ML estimates.

Crystal & Space group & System & Functional & Result \\
\hline
Mg6TiO8 & Fm-3m & at 300 K & ML-r2SCAN & isotopically pure lattice thermal conductivity 13.1 W/(m K) \\
monoclinic KMnMoO$_4$F & C2/c, #15 & calculated at 300 K & ML-r2SCAN & isotopically pure lattice thermal conductivity 1.12 W/(m K) \\
Mg2Te3Se8 & C2/m & at 300 K & ML-r2SCAN & isotopically pure lattice thermal conductivity 1.55 W/(m K) \\
trigonal Ga$_2$In$_4$O$_9$ & P$\bar{3}$c1, #165 & temperature: 300 & ML-r2SCAN & mean lattice thermal conductivity with one isotope of each element at 300 K by the Boltzmann equation in r2SCAN 7.9 W/(m K) \\
monoclinic Ca$_3$CoFeO$_6$ & C2/c, #15 & calculated at 300 K & ML-r2SCAN+U & isotopically pure lattice thermal conductivity 3.9 W/(m K) \\
orthorhombic LiGe$_2$Br$_5$ & Imm2, #44 & temperature: 300 & ML-r2SCAN+rVV10 & mean lattice thermal conductivity with one isotope of each element at 300 K by the Boltzmann equation in r2SCAN 0.79 W/(m K) \\
Tm2Te2Se & R-3m & - & ML-r2SCAN+rVV10 & mean lattice thermal conductivity with one isotope of each element at 300 K by the Boltzmann equation in r2SCAN 4.3 W/(m K) \\
tetragonal Ca$_3$MnFe$_8$O$_{16}$ & P$\bar{4}$m2, #115 & calculated at 300 K & ML-r2SCAN+U & isotopically pure lattice thermal conductivity 8.8 W/(m K) \\
trigonal BaCa$_2$O$_3$ & P$\bar{3}$m1, #164 & - & ML-r2SCAN & mean lattice thermal conductivity with one isotope of each element at 300 K by the Boltzmann equation in r2SCAN 3.8 W/(m K) \\
triclinic Hf$_2$Ti$_2$SiTeO$_{12}$ & P$\bar{1}$, #2 & - & ML-r2SCAN & mean lattice thermal conductivity with one isotope of each element at 300 K by the Boltzmann equation in r2SCAN 3.04 W/(m K) \\
triclinic Rb$_9$In$_4$As$_7$ & P$\bar{1}$, #2 & temperature: 300 & ML-r2SCAN & mean lattice thermal conductivity with one isotope of each element at 300 K by the Boltzmann equation in r2SCAN 0.33 W/(m K) \\
tetragonal Hf$_2$Ni$_2$AlSb & I$\bar{4}$2d, #122 & - & ML-r2SCAN+rVV10 & mean lattice thermal conductivity with one isotope of each element at 300 K by the Boltzmann equation in r2SCAN 13.4 W/(m K) \\